Estimated by a model fitted to DFT

{"formula": "HfZrO4", "sg": "Pc", "case": "Sb in place of one Zr atom beside P at a Zr site, an ordered alloy", "xc": "surrogate HSE06", "binding energy (positive if they attract) (P_Zr(+1) + Sb_Zr(+1) → P_Zr–Sb_Zr(+2)) [eV]": 0.32}
{"formula": "zinc-blende AlAs", "sg": "F-43m", "case": "complex of a lithium atom occupying an aluminum site and tellurium on the arsenic site", "xc": "ML-estimated HSE06", "complex binding energy, Li_Al(0) + Te_As(+1) → Li_Al–Te_As(+1) [eV]": 0.59}
{"formula": "4H-SiC", "case": "one F atom in an interstitial position paired with one Fe atom in an interstitial position at nearest-neighbour distance", "xc": "surrogate HSE06", "binding energy (Fermi level at mid-gap) [eV]": 0.97}
{"formula": "diamond", "case": "single Ni interstitial paired with the N interstitial at nearest-neighbour distance", "xc": "surrogate HSE06", "binding energy (positive if they attract) (Fermi level at mid-gap) [eV]": 2.44}
{"formula": "β-Ga2O3", "case": "Y_Ga-Y_Ga pair", "xc": "ML-predicted HSE06", "energy lowering upon pairing, Y_Ga(0) + Y_Ga(0) → Y_Ga–Y_Ga(0) [eV]": -0.02}
{"formula": "crystalline InGaZnO4, with Ga and Zn ordered in rows", "case": "1NN complex of a single O vacancy with the Sc_Ga substitutional defect", "xc": "ML-estimated HSE06", "complex binding energy for total charge +2 [eV]": -0.1}
{"formula": "zinc-blende GaP", "case": "complex of La replacing a Ga atom and an extra, interstitial C atom", "xc": "surrogate HSE06", "binding energy in the neutral charge state [eV]": 0.49}
{"formula": "zinc-blende GaSb", "case": "nearest-neighbor pair of the antimony vacancy and arsenic at a gallium site", "xc": "ML-predicted HSE06", "binding energy (positive if they attract) (between neutral defects) [eV]": 1.32}
{"formula": "monoclinic ZrO2", "case": "C_O substitutional defect directly beside one O atom in an interstitial position", "xc": "ML-estimated HSE06", "binding energy for E_F pinned at mid-gap [eV]": 4.16}
{"formula": "bixbyite Y2O3", "case": "As replacing an O atom paired with a Sr_Y substitution", "xc": "ML-HSE06", "binding energy evaluated at mid-gap [eV]": 0.16}
{"formula": "rhombohedral LaAlO3", "sg": "R-3c", "case": "Mg at an Al site beside a Cd_Al substitution", "xc": "ML-HSE06", "binding energy with the Fermi level at the valence band's top [eV]": 0.14}
{"formula": "wurtzite GaN", "case": "Mn on Ga's site next to interstitial Co", "xc": "ML-estimated HSE06", "association energy for Mn_Ga(0) + Co_i(+1) → Mn_Ga–Co_i(+1) [eV]": 1.23}
{"formula": "zinc-blende SiGe", "case": "nearest-neighbour pair of one N atom in an interstitial position and Fe at an interstitial site, an ordered alloy", "xc": "ML-HSE06", "charge-neutral pair binding energy [eV]": 1.02}
{"formula": "β-Si3N4", "case": "nearest-neighbour configuration of the Na_i defect and a vacancy on the N sublattice", "xc": "ML-estimated HSE06", "defect-pair binding energy for v_N(-2) + Na_i(+1) → v_N–Na_i(-1) [eV]": 3.1}
{"formula": "zinc-blende CdTe", "sg": "F-43m", "case": "first-neighbour pair formed by Be at an interstitial site and one Ag atom in place of a host Cd atom", "xc": "ML-predicted HSE06", "binding energy, neutral complex from neutral partners [eV]": 2.19}
{"formula": "wurtzite AlN", "sg": "P63mc", "case": "one Na atom in place of a host Al atom and Zn at a site normally held by Al on neighbouring sites", "xc": "ML-HSE06", "binding energy when E_F lies at mid-gap [eV]": -1.09}
{"formula": "rutile SnO2", "case": "In-on-Sn substitution with In substituting for Sn as its nearest neighbour", "xc": "ML-predicted HSE06", "binding energy when E_F lies at the valence band's top [eV]": 0.33}
{"formula": "sinoite (Si2N2O)", "case": "Al_Si-W_Si pair", "xc": "ML-estimated HSE06", "binding energy (positive if they attract) (Fermi level at the valence band's top) [eV]": 0.68}
{"formula": "theta-Al2O3", "sg": "C2/m", "case": "nearest-neighbor pair of S on the O site and a Be_Al substitution", "xc": "ML-HSE06", "binding energy evaluated at the conduction band's bottom [eV]": 0.6}
{"formula": "polar orthorhombic HfO2", "sg": "Pca21", "case": "substitutional Ti on the Hf site paired with Nb on the Hf sublattice at nearest-neighbour distance", "xc": "ML-predicted HSE06", "binding energy (positive if they attract) (between neutral defects) [eV]": 0.4}
{"formula": "silicon", "case": "F_i interstitial beside interstitial Cl", "xc": "estimated HSE06", "neutral complex dissociation energy [eV]": 1.94}
{"formula": "α-Ge", "case": "Cu_i interstitial beside antimony replacing a germanium atom", "xc": "surrogate HSE06", "energy gain upon Sb_Ge(+1) + Cu_i(+1) → Sb_Ge–Cu_i(+2) [eV]": -0.32}
{"formula": "2H-WS2", "case": "Te atom occupying a S site paired with substitutional Zn on the W sublattice", "xc": "ML-HSE06", "binding energy (positive if they attract) (Te_S(0) + Zn_W(-2) → Te_S–Zn_W(-2)) [eV]": 0.2}
{"formula": "wurtzite ZnO", "sg": "P63mc", "case": "Lu substituting for Zn paired with Sn replacing a Zn atom", "xc": "ML-HSE06", "charge-neutral pair binding energy [eV]": 0.04}
{"formula": "bixbyite Sc2O3", "case": "Ni interstitial with a single O atom replacing Sc as its nearest neighbour", "xc": "ML-HSE06", "defect-pair binding energy for O_Sc(-2) + Ni_i(0) → O_Sc–Ni_i(-2) [eV]": 2.69}
{"formula": "molybdenite (MoS2)", "sg": "P63/mmc", "case": "Ca on the Mo sublattice in the first coordination shell of C occupying one S site", "xc": "surrogate HSE06", "association energy for C_S(0) + Ca_Mo(-2) → C_S–Ca_Mo(-2) [eV]": 0.49}
{"formula": "litharge-type SnO", "case": "substitutional Zr on the Sn sublattice beside C substituting for Sn", "xc": "surrogate HSE06", "binding energy associated with C_Sn(+2) + Zr_Sn(0) → C_Sn–Zr_Sn(+2) [eV]": 0.28}
{"formula": "cuprite (Cu2O)", "case": "Y atom occupying a Cu site beside a Cd atom occupying a Cu site", "xc": "estimated HSE06", "pair binding energy (Cd_Cu(0) + Y_Cu(0) → Cd_Cu–Y_Cu(0)) [eV]": 0.47}
{"formula": "CuAu-I ordered InGaAs2", "sg": "P-4m2", "case": "complex of N substituting for As and a vacancy on the Ga site, an ordered alloy", "xc": "ML-estimated HSE06", "binding energy (positive if they attract) (Fermi level at the valence band's top) [eV]": 0.33}
{"formula": "α-quartz silica", "sg": "P3_221", "case": "defect pair of silicon-site scandium and interstitial vanadium", "xc": "ML-predicted HSE06", "binding energy (energy cost of separating the pair) for EF at the VBM [eV]": 1.35}
{"formula": "bixbyite In2O3", "case": "Ca on In's site next to Ga on O's site", "xc": "estimated HSE06", "charge-conserving binding energy for Ca_In(-1) + Ga_O(+3) → Ca_In–Ga_O(+2) [eV]": 1.76}
{"formula": "cubic BN", "case": "nearest-neighbour configuration of the B vacancy and Fe at an interstitial site", "xc": "estimated HSE06", "binding energy (Fermi level at mid-gap) [eV]": 5.56}